Provenance: each value below was estimated by a machine-learned model emulating the named method, and none was calculated or measured. Some random noise has been added.

What does estimated HSE06 give for the neutral complex binding energy of a complex of the Br_O substitutional defect and an interstitial Al atom at nearest-neighbour separation in HfO2 (P21/c)? about -1.31 eV.
Estimated HSE06 neutral-pair binding energy for one La atom in place of a host Zn atom and Br substituting for O in adjacent positions in the wurtzite ZnO lattice: -0.15 eV.
For substitutional Hf on the Zn site with one Fe atom in place of a host Zn atom as its nearest neighbour in ZnSe (remark: all defects neutral), the estimated HSE06 binding energy is about 1.40 eV.
In the case of the Si-on-Mo substitution as a nearest neighbour of Al at a site normally held by Mo in monolayer MoSe2, the neutral-state binding energy from estimated HSE06 is about 0.8 eV.
For the nearest-neighbour pair of one Fe atom in an interstitial position and an empty O lattice site in SnO2, the neutral complex binding energy at the estimated HSE06 level of theory is 1.3 eV.
The short answer is that the estimated HSE06 association energy (energy released on pairing, with all species neutral) for the nearest-neighbour configuration of the V_Mo defect and Sc occupying one Mo site in MoS2 (P63/mmc) is 0.1 eV.
For the binding energy (cost of moving the two defects far apart, all species neutral) of an interstitial B atom immediately neighbouring a single Ba atom replacing Be in BeO, estimated HSE06 yields 1.4 eV.
If you need the association energy (energy released on pairing, with all species neutral) for a complex of the B_Zr substitutional defect and interstitial Pd at nearest-neighbour separation in monoclinic ZrO2, estimated HSE06 gives 4.94 eV.
Within estimated HSE06, the defect-pair binding energy (all species neutral, positive for attraction) for a complex of a single W atom replacing Zn and Au occupying one Zn site at nearest-neighbour separation in zinc-blende ZnS comes to 3.7 eV.
In estimated HSE06, the pairwise binding energy associated with interstitial S directly beside the Ni_Be substitutional defect in BeO (remark: all defects neutral) is about 7.8 eV.
Checked the estimated HSE06 defect binding energy (pair and separate parts all uncharged, positive means bound) for a complex of Se substituting for O and an extra Nb atom between lattice sites at nearest-neighbour separation in GeO2 (P3121) and got -0.1 eV.
This section concerns the nearest-neighbour configuration of C at an interstitial site and a single Sc interstitial in zircon, ZrSiO4, whose binding energy (separated minus paired, all defects neutral) in estimated HSE06 is about 3.8 eV.
The estimated HSE06 functional places the association energy (energy released on pairing, with all species neutral) for a defect pair in bulk 2H-WSe2 with Pt occupying one W site next to a single Nb interstitial at about 3.41 eV.
In the case of the Be-on-Ce substitution in the first coordination shell of a single Sr atom replacing Ce in fluorite CeO2 (remark: all defects neutral), the defect-pair binding energy from estimated HSE06 is 0.4 eV.
In estimated HSE06, the pair dissociation energy (energy needed to split the neutral pair into isolated neutral defects) associated with the F interstitial next to an extra Ru atom between lattice sites in TiO2 (P42/mnm) is 3.3 eV.
Checked the estimated HSE06 neutral binding energy (referenced to the two isolated neutral defects, positive if pairing is favoured) for the first-neighbour pair formed by F substituting for O and the P-on-O substitution in wurtzite ZnO and got 1.69 eV.
